- CsErCdTe₃ in No. 63, Ba_Cs, in the growth environment that most promotes this defect: ML-r²SCAN+rVV10 with HSE06 band edges (remark: further charges may be stable) formation energy with Fermi level in mid gap 0.65 eV
- SrCaSi in No. 62, La_Sr, in the growth environment that most promotes this defect: ML-r²SCAN with HSE06 band edges (remark: further charges may be stable) formation energy with Fermi level in mid gap -0.11 eV
- AlF3 in R-3c, interstitial Li, in the growth that favours it most: ML-r²SCAN with HSE06 band edges (remark: further charges may be stable) formation energy with Fermi level in mid gap -1.08 eV
- SnS₂ in No. 72, As_S: an ML model of the study of a defect (r²SCAN+rVV10, against HSE06's band edges) (remark: further charges may be stable) defect's formation energy in mid-gap, under the growth that favours it 1.32 eV